Surrogate-model predictions

When a complex of one Cu atom in an interstitial position and substitutional Ni on the Hf site at nearest-neighbour separation in m-HfO2 is calculated with surrogate HSE06, the complex binding energy, Ni_Hf(0) + Cu_i(+2) → Ni_Hf–Cu_i(+2) is 0.82 eV.

When the Re-on-C substitution paired with one Mn atom in an interstitial position at nearest-neighbour distance in 4H-SiC is calculated with ML-predicted HSE06, the binding energy when E_F lies at mid-gap is 0.77 eV.